Estimated by a model fitted to DFT

compound; symmetry; system; method; remark; position of the +6/+4 level above the VBM [eV]
monoclinic HfO2; P21/c; Sn on the Hf sublattice directly beside Te occupying one O site; ML-estimated HSE06; shallow levels aren't counted; 0.84